Estimates for ideal, clean interfaces

When W(110) [Im-3m] with an orthorhombic LaRh(010) overlayer is calculated with ML-r2SCAN+rVV10, the work of separation is 2.85 J/m².
We ran ML-r2SCAN+rVV10 on Fd-3m SrPd2(100) on P-6m2 ZrTe(10-10) and found that its work of separation is 1.53 J/m².
When tetragonal Pr2O2Te(103) with a hexagonal PdTe(10-10) overlayer is calculated with ML-r2SCAN+rVV10 (remark: this method failed a lab check: work of separation), the work of separation is 0.62 J/m².
When rhombohedral Bi(01-12) with a tetragonal RuO2(101) overlayer is calculated with ML-r2SCAN+rVV10, the work of separation is 0.92 J/m².
When Fm-3m CaO(100) on I41/a BaWO4(001) is calculated with ML-r2SCAN+rVV10, the work of separation is 0.53 J/m².
When a Li(110)/Y2SiO5(001) stack is calculated with ML-r2SCAN+rVV10 (remark: this method failed a lab check: a work of adhesion's change between two substrates), the work of separation is 1.33 J/m².
We ran ML-r2SCAN+rVV10 on R-3m PdCoO2(01-12) on Imma MgB7(010) (remark: this method failed a lab check: work of separation) and found that its work of separation is 2.53 J/m².
We ran ML-r2SCAN+rVV10 on Pm-3m Pd3Sn(111) on Pm-3n V3Ge(100) and found that its work of separation is 3.27 J/m².
We ran ML-r2SCAN+rVV10 on P63/mmc Mg(0001) on P-1 CaGe2O5(010) (remark: this method failed a lab check: work of separation) and found that its work of separation is 0.78 J/m².
We ran ML-r2SCAN+rVV10 on orthorhombic FeAl3Si2(001) with a cubic NbN(100) overlayer and found that its work of separation is 2.58 J/m².
We ran ML-r2SCAN+rVV10 on Ti(0001) on BN(0001) (layered boron nitride structure) (remark: this method failed its lab check) and found that its work of separation is 0.76 J/m².
We ran ML-r2SCAN+rVV10 on orthorhombic BiGaO3(100) with a hexagonal Tc(10-11) overlayer (remark: this method failed a lab check: work of separation) and found that its work of separation is 2.35 J/m².
When tetragonal OsAl2(110) with a tetragonal Ca4As2O(101) overlayer is calculated with ML-r2SCAN+rVV10, the work of separation is 1.64 J/m².
When orthorhombic SrCO3(001) with a cubic Cu(111) overlayer is calculated with ML-r2SCAN+rVV10 (remark: this method failed a lab check: work of separation), the work of separation is 0.42 J/m².
We ran ML-r2SCAN+rVV10 on hexagonal ZrNi3(10-10) with a hexagonal Pt2B(0001) overlayer and found that its work of separation is 4.45 J/m².
When orthorhombic Pd7Se4(010) with a hexagonal TiSe(10-10) overlayer is calculated with ML-r2SCAN+rVV10, the work of separation is 1.63 J/m².
We ran ML-r2SCAN+rVV10 on cubic HfN(100) with a tetragonal Nb4O5(100) overlayer and found that its work of separation is 3.33 J/m².
When hexagonal Pd2Si(10-10) with a cubic MgPd(110) overlayer is calculated with ML-r2SCAN+rVV10, the work of separation is 2.78 J/m².
We ran ML-r2SCAN+rVV10 on monoclinic BiVO4(010) with a cubic Bi2Ru2O7(100) overlayer (remark: this method failed a lab check: work of separation) and found that its work of separation is 1.1 J/m².
We ran ML-r2SCAN+rVV10 on monoclinic TaSe3(10-1) with a cubic HgPo(110) overlayer and found that its work of separation is 0.34 J/m².
When Pm-3m LaPd3(111) on Cmmm BiTi8O7(010) is calculated with ML-r2SCAN+rVV10, the work of separation is 1.96 J/m².
When Pm-3m TbZn(110) on R-3m RbTmO2(10-14) is calculated with ML-r2SCAN+rVV10 (remark: this method failed a lab check: work of separation), the work of separation is 1.44 J/m².
We ran ML-r2SCAN+rVV10 on V(110) on B-ended TiB2(0001) (aluminium diboride structure) (remark: this method has passed no lab check, and failed one on pairs that react) and found that its work of separation is 7.15 J/m².
We ran ML-r2SCAN+rVV10 on orthorhombic Zr3AlN(001) with a cubic SrMg(100) overlayer and found that its work of separation is 2 J/m².
When cubic Th(100) with a hexagonal Cd(10-11) overlayer is calculated with ML-r2SCAN+rVV10, the work of separation is 2.06 J/m².
We ran ML-r2SCAN+rVV10 on cubic Cu3TaSe4(110) with a cubic PrMg(100) overlayer (remark: this method failed a lab check: work of separation) and found that its work of separation is 2.07 J/m².
We ran ML-r2SCAN+rVV10 on hexagonal YB2(11-20) with a cubic LaPb3(110) overlayer and found that its work of separation is 1.78 J/m².
When monoclinic Cu2GeS3(010) with a rhombohedral Mo3Te4(01-12) overlayer is calculated with ML-r2SCAN+rVV10 (remark: this method failed a lab check: work of separation), the work of separation is 0.44 J/m².
When a Cd(0001)/TaN-terminated tungsten carbide-structured TaN(10−11) stack is calculated with ML-r2SCAN+rVV10 (remark: this method has passed no lab check, and failed one on pairs that react), the work of separation is 1.7 J/m².
When orthorhombic Cu3Al(001) with a cubic Nb3Te(100) overlayer is calculated with ML-r2SCAN+rVV10, the work of separation is 3.03 J/m².
We ran ML-r2SCAN+rVV10 on orthorhombic Ca3AsN(110) with an orthorhombic PtSi(011) overlayer (remark: this method failed a lab check: work of separation) and found that its work of separation is 1.49 J/m².
We ran ML-r2SCAN+rVV10 on tetragonal TeO2(100) with a cubic Ag(111) overlayer (remark: this method failed a lab check: work of separation) and found that its work of separation is 0.5 J/m².